Estimated by a model fitted to DFT

## crystalline InGaZnO4, with Ga and Zn ordered in rows, complex of fluorine substituting for oxygen and zirconium replacing a zinc atom
ML-predicted HSE06 results
binding energy of the neutral pair: -0.66 eV

## diamond-cubic Ge (Fd-3m), nearest-neighbor pair of an extra, interstitial N atom and C in place of one Ge atom
ML-estimated HSE06 results
binding energy of the complex formed via C_Ge(0) + N_i(0) → C_Ge–N_i(0): 0.98 eV